ML estimates for materials that may not exist (not first-principles results).

CuNi2Se4 (space group I4/mcm) / ML-r2SCAN / estimated bandgap: 0.00 eV
Zr2La3Pt4 (space group P21/c), (100) facet / ML-r2SCAN / electron work function: 3.15 eV
Cu6TaVO8 (space group P-4m2) / ML-r2SCAN / incompressibility: 82 GPa
Cu2MoSe4 (space group I-42m), at 300 K / ML-r2SCAN+rVV10 / lattice thermal conductivity κ_l in the absence of isotopic disorder: 5.1 W/(m K)
clinobarylite (BaBe2Si2O7), As substituting for Si, growth conditions giving the lowest defect formation energy / ML-r2SCAN with HSE06 band edges (remark: further charges may be stable) / defect formation enthalpy with the Fermi energy at midgap: 1.40 eV
CoF4 (space group R-3m) / ML-HSE06 / ε_inf: 3.00
ordered InAs0.5P0.5 (space group R3m), O substituting for P / ML-r2SCAN with HSE06 band edges (remark: further charges may be stable) / (+1/0) CTL above the VBM: 0.79 eV
a-Al2O3-TiO2-Y2O3 (molar ratio 39.2:46.2:14.6) / ML-r2SCAN+rVV10 (remark: a learned potential made the glass) / density: 3.87 g/cm3
film of Ni(111) on Mo2N(101) / ML-r2SCAN+rVV10 (remark: this method failed a lab check) / separation work: 3.74 J m-2
a-Si0.46Sr0.3Mg0.18La0.06O0.89N0.4 / ML-r2SCAN (remark: a learned potential made the glass) / energy of formation (E_form): -2.50 eV/atom
amorphous K50Si39B11 oxide / ML-r2SCAN (remark: a learned potential made the glass) / dielectric constant κ (static): 6.29
CaMn2O(NO4)2 (space group C2) / ML-r2SCAN+U / incompressibility: 38.6 GPa
ML WSe2 channel with an a-Zr0.6Zn0.4O1.6 dielectric / ML-r2SCAN with hybrid band edges (remark: a learned potential made the glass; this method failed a lab check) / CBO (Zr0.6Zn0.4O1.6 relative to WSe2): 1.27 eV
film of Ag(111) on YF3(111) / ML-r2SCAN+rVV10 with HSE06 band edges / Schottky barrier height for electrons: 4.26 eV
Ga2Te (space group P4/nmm) / ML-r2SCAN / unscreened plasma frequency: 5.66 eV
AgAu on amorphous ZrO2 / ML-r2SCAN (remark: a learned potential made the glass; this method failed a lab check) / gate electrode EWF: 4.36 eV
YHf2O5Cl (space group P21212) / ML-r2SCAN+rVV10 / incompressibility: 114 GPa
Ag2InGaO4 (space group P-3m1), (11-20) surface, from the bulk band edges / ML-HSE06 / E_vac − E_VBM: 5.85 eV
SnMg2O4 (space group P4122) / ML-r2SCAN / optical dielectric constant calculated with r2SCAN: 3.25
a-In2O3-SiO2-MgO (molar ratio 38.9:45.8:15.3) / ML-r2SCAN (remark: a learned potential made the glass) / dielectric constant κ (static): 11.1
La5Rh2In2 (space group Cmce) / ML-r2SCAN / estimated bandgap: 0.00 eV
Mg3Ba6P8 (space group Pm) / ML-r2SCAN / effective hole mass: 0.81 m0
Hf7Nb2WO21 (space group Pmmn) / ML-r2SCAN / average electron effective mass: 3.0 m0
LaPt(PO4)2 (space group C2/m), neutral vacancy on the O sublattice, oxygen chemical potential at its upper limit / ML-r2SCAN / formation energy: 2.86 eV
film of Pt(111) on WO2(100) / ML-r2SCAN+rVV10 (remark: this method failed a lab check) / separation work: 2.09 J m-2
NdTeS (space group P-1), (001) facet / ML-r2SCAN (remark: 4f levels left out) / E_vac − E_VBM: 5.52 eV
Sr3GaRhO6 (space group R-3c), evaluated at temperature T = 300 K / ML-r2SCAN / lattice thermal conductivity κ_l in the absence of isotopic disorder: 4.1 W/(m K)
Cu6Be3As4S12 (space group P3112) / ML-r2SCAN (remark: without LO-TO splitting) / highest optical phonon frequency at Γ: 607 cm-1
ZnMo4Se8 (space group Cc) / ML-r2SCAN / estimated bandgap: 0.80 eV
Zn4TeO3 (space group P1), (10-2) surface / ML-r2SCAN / surface energy γ: 0.52 J m-2
Pm-3m ZrRu(100) on Pbam Pb3O4(100) / ML-r2SCAN+rVV10 with HSE06 band edges (remark: this method failed a lab check) / Schottky barrier height for electrons: -0.10 eV
ZnGa2GeN4 (space group I-42m), Fe substituting for Zn / ML-r2SCAN with HSE06 band edges (remark: further charges may be stable) / (+1/0) CTL above the VBM: 1.93 eV